Neural-network predictions for real and hypothetical materials.

With ML-r2SCAN+rVV10 shifted to the HSE06 gap, we obtain for K3Ce2ScS6 (space group C2/m) a threshold energy for direct absorption of 10 per micrometer of 5.0 eV.